the interface of BiAl0.75Sc0.25O3 with LaAlO3, coherently strained to (001)-oriented La0.5Bi0.5GaO3 was studied in an ML model of a dielectric-dependent hybrid+SOC (remark: this method failed a lab check), where its barrier height for holes going from BiAl0.75Sc0.25O3 to LaAlO3 equals 0.81 eV.
the interface of β-In0.25Ga1.75O3 with β-Al0.5In0.5GaO3, coherently strained to (−201)-oriented β-Ga2O3 was studied in an ML model of a dielectric-dependent hybrid+SOC (remark: this method failed a lab check), where its barrier height for holes going from β-In0.25Ga1.75O3 to β-Al0.5In0.5GaO3 equals -0.27 eV.